These calculated values have been blurred a little, so none is exact.

For the unrelaxed interfacial cleavage energy of the 1L h-BN/Ti(10-11) interface, approximate r2SCAN+rVV10 yields 2.6 J/m².
The table lists the approximate r2SCAN meta-GGA work of separation with slabs frozen at the interface geometry for a crystalline HfC/amorphous Al₂O₃ stack, with 4.5 O/nm² at the interface (remark: a learned potential made the glass) as about 3.55 J/m².
The approximate r2SCAN meta-GGA number for the work of separation with slabs frozen at the interface geometry of a CaZr/amorphous ZrO₂ stack (remark: a learned potential made the glass) is about 3.51 J/m².
In the case of the 1L PbI₂/PtTe₂ interface, the unrelaxed interfacial cleavage energy from approximate r2SCAN+rVV10 is 0.22 J/m².
Method: approximate r2SCAN+rVV10; property: unrelaxed interfacial cleavage energy; structure: monolayer PtTe2 on CoSi2(111); value: 0.7 J/m².
The value we adopt for the approximate r2SCAN meta-GGA work of separation with slabs frozen at the interface geometry of a Nb₃Zr/amorphous SiO₂ stack (remark: a learned potential made the glass) is about 2.48 J/m².
